Neural-network predictions for known or invented materials (not simulated directly).

When Rb2SiO3 in P2_1/c, No. 14 (at T = 300 K) is calculated with ML-DFT (r2SCAN), the κ_L (isotopically pure) is 0.87 W m⁻¹ K⁻¹.

When NiMg2H4 in Imm2, No. 44 (at T = 300 K) is calculated with ML-DFT (r2SCAN), the κ_L (isotopically pure) is 4.6 W m⁻¹ K⁻¹.

When V2YLaO8 in I-4m2, No. 119 (at T = 300 K) is calculated with ML-DFT (r2SCAN), the κ_L (isotopically pure) is 5.3 W m⁻¹ K⁻¹.

When ScLaTeO6 in P-31c, No. 163 (at T = 300 K) is calculated with ML-DFT (r2SCAN), the κ_L (isotopically pure) is 5.7 W m⁻¹ K⁻¹.

When ordered Al0.125Ga0.875Sb in P-1, No. 2 (at T = 300 K) is calculated with ML-r²SCAN+rVV10, the κ_L (isotopically pure) is 26.8 W m⁻¹ K⁻¹.

We ran ML-DFT (r2SCAN) on HfSi7O16 in P3_121, No. 152 and found that its mean κ_lat at 300 K with no phonon–isotope scattering (r2SCAN phonon BTE) is 2.40 W m⁻¹ K⁻¹.

We ran ML-r²SCAN+rVV10 on Li2SrCdAs2 in P-3m1 and found that its mean κ_lat at 300 K with no phonon–isotope scattering (r2SCAN phonon BTE) is 2.72 W m⁻¹ K⁻¹.

We ran ML-r²SCAN+U on AlMoPO6 in P42nm (at 300 K) and found that its κ_L (isotopically pure) is 20.1 W m⁻¹ K⁻¹.

When YNdGeB2N5 in P-1, No. 2 (at T = 300 K) is calculated with ML-DFT (r2SCAN), the κ_L (isotopically pure) is 5.5 W m⁻¹ K⁻¹.

When Rb2Ge4O7 in P-3m1, No. 164 (at T = 300 K) is calculated with ML-DFT (r2SCAN), the κ_L (isotopically pure) is 4.2 W m⁻¹ K⁻¹.

We ran ML-r²SCAN+rVV10 on MnBaTe2 in P2_1/c, No. 14 (at T = 300 K) and found that its κ_L (isotopically pure) is 1.04 W m⁻¹ K⁻¹.

We ran ML-r²SCAN+U+rVV10 on Na2UCl6 in P42/mnm (at 300 K) and found that its κ_L (isotopically pure) is 0.88 W m⁻¹ K⁻¹.

We ran ML-DFT (r2SCAN) on Ba2BiSbO6 in Fm-3m and found that its mean κ_lat at 300 K with no phonon–isotope scattering (r2SCAN phonon BTE) is 2.38 W m⁻¹ K⁻¹.

When NbAlCa4O8 in C2, No. 5 (temperature: 300) is calculated with ML-DFT (r2SCAN), the mean κ_lat at 300 K with no phonon–isotope scattering (r2SCAN phonon BTE) is 2.91 W m⁻¹ K⁻¹.

When Hg4Ag2In3ScS11 in P-1, No. 2 (temperature: 300) is calculated with ML-DFT (r2SCAN), the mean κ_lat at 300 K with no phonon–isotope scattering (r2SCAN phonon BTE) is 0.45 W m⁻¹ K⁻¹.

We ran ML-DFT (r2SCAN) on CsBaVO4 in Pnma and found that its mean κ_lat at 300 K with no phonon–isotope scattering (r2SCAN phonon BTE) is 0.90 W m⁻¹ K⁻¹.

When CaCoAlO4 in Pnma (temperature: 300) is calculated with ML-DFT (r2SCAN), the mean κ_lat at 300 K with no phonon–isotope scattering (r2SCAN phonon BTE) is 20.3 W m⁻¹ K⁻¹.

When P2C2O4 in P21/c is calculated with ML-DFT (r2SCAN), the mean κ_lat at 300 K with no phonon–isotope scattering (r2SCAN phonon BTE) is 2.80 W m⁻¹ K⁻¹.

When Cd3Cu3Li3Sb4S12 in R3, No. 146 (temperature: 300) is calculated with ML-DFT (r2SCAN), the mean κ_lat at 300 K with no phonon–isotope scattering (r2SCAN phonon BTE) is 1.75 W m⁻¹ K⁻¹.

When Cu3Y3Sr3Te2S7 in Cmcm, No. 63 is calculated with ML-DFT (r2SCAN), the mean κ_lat at 300 K with no phonon–isotope scattering (r2SCAN phonon BTE) is 1.69 W m⁻¹ K⁻¹.

When Sn3In3Al3S2O14 in P-1, No. 2 (at T = 300 K) is calculated with ML-DFT (r2SCAN), the κ_L (isotopically pure) is 2.61 W m⁻¹ K⁻¹.

We ran ML-DFT (r2SCAN) on Ag2YF5 in Pnma, No. 62 (at T = 300 K) and found that its κ_L (isotopically pure) is 1.04 W m⁻¹ K⁻¹.

When AuAlCaSe5 in Fdd2, No. 43 (at T = 300 K) is calculated with ML-r²SCAN+rVV10, the κ_L (isotopically pure) is 0.60 W m⁻¹ K⁻¹.

When Cr4AlAgS8 in P3, No. 143 (at T = 300 K) is calculated with ML-r²SCAN+rVV10, the κ_L (isotopically pure) is 4.5 W m⁻¹ K⁻¹.